These calculated values have been blurred a little, so none is exact.

Going by approximate r²SCAN+rVV10 with HSE06 band edges, the CBO (MgAl2O4 relative to SiGe) for MgAl2O4(110) deposited on SiGe(110) should be about 0.87 eV.
The entry for RbNdSe2(10-14) deposited on CdSnAs2(110) (remark: 4f levels left out) records the approximate r²SCAN+rVV10 with HSE06 band edges CBO (RbNdSe2 relative to CdSnAs2) as about 1.10 eV.
The approximate r²SCAN+rVV10 with HSE06 band edges number for the CBO (GaSb relative to P) of GaSb(100) deposited on P(010) is 0.1 eV.
Using approximate r²SCAN+rVV10 with HSE06 band edges, we find that the CBO (Mg2SiO4 relative to BAs) for Mg2SiO4(010) deposited on BAs(110) is 1.4 eV.
The CBO (CaCrO4 relative to SrCaSi) obtained with approximate r²SCAN+rVV10 with HSE06 band edges for I41/amd CaCrO4(110) on Pnma SrCaSi(100) is about -0.46 eV.
In the approximate r²SCAN+rVV10 with HSE06 band edges description of Pm-3m RbAu(110) on Pnnm RuSb2(110), the CBO (RbAu relative to RuSb2) is -0.1 eV.
For VFeSb(110) deposited on ScF3(110), the CBO (VFeSb relative to ScF3) at the approximate r²SCAN+rVV10 with HSE06 band edges level of theory is -1.18 eV.
Approximate r²SCAN+rVV10 with HSE06 band edges predicts the CBO (MgTiO3 relative to CdS) for MgTiO3(10-14) deposited on cubic CdS(110) to be 0.86 eV.
